film of P-62m tantalum nitride (10-10) on P-3m1 Ag2BaS2(0001) by ML-r2SCAN+rVV10 (remark: this method failed a lab check) => work of separation 2.13 J/m²
film of P21/c xenon tetrafluoride (11-1) on Fm-3m magnesium oxide (100) by ML-r2SCAN+rVV10 (remark: this method failed a lab check) => work of separation 0.58 J/m²
film of P-3m1 lanthanum oxide (01-11) on Fm-3m cobalt(100) by ML-r2SCAN+rVV10 (remark: this method failed a lab check) => work of separation 1.52 J/m²
Fm-3m LaMg3(100) on Pnma YScO3(100) by ML-r2SCAN+rVV10 (remark: this method failed a lab check) => work of separation 1.39 J/m²